{"formula": "film of MoC(11-20) (P-6m2) on SrMg₂As₂(0001) (P-3m1)", "xc": "ML-r2SCAN+rVV10", "remark": "this method failed a lab check", "interface separation energy [J/m²]": 1.94}
{"formula": "triclinic Au₃ScO₆", "sg": "P-1, no. 2", "case": "Br substitutional on O (Br_O)", "xc": "ML-DD-RSH-CAM", "remark": "further charges may be stable", "ε(0/+) − Ev [eV]": 2.24}
{"formula": "1L-MoSi₂N₄ on a RuO₂(110) electrode", "xc": "ML-r2SCAN+rVV10", "Wad (unrelaxed) [J/m²]": 0.39}
{"formula": "orthorhombic Pb₂Al₂O₅(100)", "sg": "Pbam, no. 55", "xc": "ML-DFT-r2SCAN", "ionisation energy [eV]": 5.00}
{"formula": "amorphous Ca38Si28Fe27Zn7 oxide", "xc": "ML-r2SCAN+rVV10", "remark": "a learned potential made the glass", "dens. [g/cm³]": 3.47}
{"formula": "monoclinic digallium trisulfide (Ga₂S₃)", "sg": "Cc, no. 9", "case": "(010)-oriented surface", "xc": "ML-DFT-r2SCAN", "ionisation energy [eV]": 6.25}
{"formula": "monoclinic Th₅Co₂(110)", "sg": "C2/c, no. 15", "xc": "ML-DFT-r2SCAN", "surface formation energy [J/m²]": 1.24}
{"formula": "Si₀.₅₉O₀.₀₈H₀.₃₃ glass (2.000 g/cm3)", "xc": "ML-DFT-r2SCAN", "remark": "a learned potential made the glass", "static dielectric constant ε0": 9.6}
{"formula": "monoclinic CeMoO₄Br", "sg": "Pc, no. 7", "xc": "ML-r2SCAN+U", "effective mass of holes [m₀]": 26.1}
{"formula": "monoclinic NaGeON", "sg": "C2/m, no. 12", "case": "at 300 K", "xc": "ML-DFT-r2SCAN", "isotopically pure κph [W/m·K]": 10.7}
{"formula": "Sc impurity in Cu at T = 750 K", "xc": "ML-DFT-r2SCAN", "intergranular segregation free energy [eV]": -0.79}
{"formula": "TiGe₂/AlN(000-1)", "xc": "ML-DFT-r2SCAN", "interface energy E_int [J/m²]": 2.03}
{"formula": "a-La₀.₆P₀.₄O₁.₉/Ge interface", "xc": "ML-r2SCAN with hybrid band edges", "remark": "a learned potential made the glass; this method failed a lab check", "barrier height for electrons going from Ge to La₀.₆P₀.₄O₁.₉ [eV]": 3.72}
{"formula": "orthorhombic BaMgSiSe₄", "sg": "Fdd2, no. 43", "xc": "ML-DFT-HSE06", "estimated band gap [eV]": 3.48}
{"formula": "Au", "sg": "Fm-3m", "case": "dilute Se solute", "xc": "ML-DFT-r2SCAN", "impurity solution energy relative to its pure element [eV]": 1.04}
{"formula": "Si2Sn9GeO24", "sg": "P3c1", "xc": "ML-DFT-HSE06", "ε∞": 3.58}
{"formula": "trigonal CuSc₂S₃(0001)", "sg": "P-3m1, no. 164", "xc": "ML-DFT-r2SCAN", "workfunction [eV]": 4.07}
{"formula": "CuHg3O4", "sg": "P-4", "case": "(111) surface", "xc": "ML-r2SCAN+U+rVV10", "surface formation energy [J/m²]": 0.69}
{"formula": "In₀.₆₂Sn₀.₂₇Zr₀.₁₁O₁.₆₉ glass", "xc": "ML-r2SCAN with HSE06's shift", "remark": "a learned potential made the glass; this method failed a lab check", "estimated Eg (Tauc) [eV]": 2.49}
{"formula": "monoclinic Ca₂Be₄Ag₃Au", "sg": "P2/m, no. 10", "xc": "ML-r2SCAN+rVV10", "remark": "without LO-TO splitting", "maximum zone-center phonon frequency (no LO-TO splitting) [cm-1]": 538}
{"formula": "Co–W–Ta glass (70 at.% Co, 20 at.% W and 10 at.% Ta)", "xc": "ML-DFT-r2SCAN", "remark": "a learned potential made the glass", "dens. [g/cm³]": 12.83}
{"formula": "Na2CN2", "sg": "I4/mmm", "case": "N vacancy", "xc": "ML-r2SCAN with HSE06 band edges", "remark": "further charges may be stable", "ε(-/0) − Ev [eV]": 4.32}
{"formula": "Al₀.₈Ba₀.₂O₁.₄ glass", "xc": "ML-DFT-r2SCAN", "remark": "a learned potential made the glass", "static dielectric constant ε0": 9.5}
{"formula": "In₀.₆Zn₀.₂₅Sn₀.₁₅O₁.₄₅ glass", "xc": "ML-r2SCAN+rVV10", "remark": "a learned potential made the glass", "Young's modulus (Y) [GPa]": 109}
{"formula": "tetragonal Hg₂ZnSrSe₄", "sg": "I-42m, no. 121", "case": "Hg-on-Zn antisite (Hg_Zn), in the growth that favours it most", "xc": "ML-r2SCAN with HSE06 band edges", "remark": "further charges may be stable", "midgap formation energy [eV]": 0.02}
{"formula": "monoclinic LaCoWO₆", "sg": "P2₁, no. 4", "xc": "ML-r2SCAN+rVV10", "B0 [GPa]": 159}
{"formula": "Ca2Y3Te6", "sg": "C2/m", "xc": "ML-DFT-r2SCAN", "room-temperature resistivity [μΩ-cm]": 38.4}
{"formula": "monoclinic CuPt₂S₄", "sg": "P2/m, no. 10", "case": "neutral Cu monovacancy (V_Cu), Cu-rich", "xc": "ML-DFT-r2SCAN", "energy of formation [eV]": 1.01}
{"formula": "Tl impurity in Pt at T = 550 K", "xc": "ML-DFT-r2SCAN", "intergranular segregation free energy [eV]": -0.46}
{"formula": "amorphous B81Mg19 oxynitride with 50% N", "xc": "ML-r2SCAN with HSE06's shift", "remark": "a learned potential made the glass; this method failed a lab check", "estimated Eg (Tauc) [eV]": 5.05}
{"formula": "Sr₀.₈₈Zn₀.₁₂O glass", "xc": "ML-r2SCAN with HSE06's shift", "remark": "a learned potential made the glass; this method failed a lab check", "estimated Eg (Tauc) [eV]": 3.45}
{"formula": "amorphous Si65Mg35 oxynitride with 32% N", "xc": "ML-DFT-r2SCAN", "remark": "a learned potential made the glass", "static dielectric constant ε0": 7.7}